Estimates for ideal, clean interfaces

ML-r2SCAN+rVV10 gives an orthorhombic IrGe(011)/hexagonal LaZn5(10-10) junction a work of separation of 3.03 J/m^2.

ML-r2SCAN+rVV10 gives Bi(0001) bonded to MgF2(110) (remark: this method failed a lab check: a work of adhesion's change between two substrates) a work of separation of 0.25 J/m^2.

ML-r2SCAN+rVV10 gives a cubic CsF(110)/monoclinic AlWO4(20-1) junction a work of separation of 0.42 J/m^2.

ML-r2SCAN+rVV10 gives Pm-3n Cr3Si(100) on P4/mmm MnAl(001) a work of separation of 5 J/m^2.

ML-r2SCAN+rVV10 gives an orthorhombic SrSnO3(010)/orthorhombic SrBi2Ta2O9(100) junction a work of separation of 1.76 J/m^2.

ML-r2SCAN+rVV10 predicts that a tetragonal HfH2(101)/cubic Ba2MgWO6(100) junction (remark: this method failed a lab check: work of separation) has a work of separation of 1.98 J/m^2.

ML-r2SCAN+rVV10 gives a cubic K2Pt(111)/pyrite-type RuTe2(111) junction a work of separation of 1.1 J/m^2.

ML-r2SCAN+rVV10 gives a hexagonal AuSn(10-10)/hcp Os(0001) junction a work of separation of 2.86 J/m^2.

ML-r2SCAN+rVV10 predicts that an ε-ZnO2H2(001)/cubic MgTe2(100) junction has a work of separation of 1.22 J/m^2.

ML-r2SCAN+rVV10 predicts that a tetragonal NbPd3(001)/cubic ScNiBi(100) junction (remark: this method failed a lab check: work of separation) has a work of separation of 3.12 J/m^2.

ML-r2SCAN+rVV10 predicts that a spinel ZnCr2O4(100)/orthorhombic Pb2OClF(010) junction has a work of separation of 1.04 J/m^2.

ML-r2SCAN+rVV10 gives a B2 TbMg(110)/orthorhombic FeP2(101) junction (remark: this method failed a lab check: work of separation) a work of separation of 3.21 J/m^2.

ML-r2SCAN+rVV10 gives an orthorhombic Ir3Si4(100)/orthorhombic La3TaO7(001) junction (remark: this method failed a lab check: work of separation) a work of separation of 2.24 J/m^2.

ML-r2SCAN+rVV10 gives a monoclinic Ta6S(100)/C15 NdMg2(111) junction a work of separation of 2.55 J/m^2.

ML-r2SCAN+rVV10 predicts that an ε-GaSe(0001)/monoclinic MnPS3(001) junction has a work of separation of 0.2 J/m^2.

ML-r2SCAN+rVV10 predicts that Pm-3m ScRh3(100) on Fm-3m Rh(111) has a work of separation of 4.56 J/m^2.